Estimated by a model fitted to DFT

hexagonal Ta2AlC(0001) on a β-TeO3(0001) substrate
functional: ML-r2SCAN+rVV10
remark: this method failed a lab check: work of separation
work of separation per unit area: 7.07 J m⁻²

trigonal Sb2Te(0001) on an orthorhombic ZnSiN2(010) substrate
functional: ML-r2SCAN+rVV10
remark: this method failed a lab check: work of separation
work of separation per unit area: 0.61 J m⁻²

α-Ge3N4(10-10) on a cubic InAs(110) substrate
functional: ML-r2SCAN+rVV10
work of separation per unit area: 1.22 J m⁻²

mullite-type Bi2Al4O9(100) on an orthorhombic GdScO3(001) substrate
functional: ML-r2SCAN+rVV10
work of separation per unit area: 0.84 J m⁻²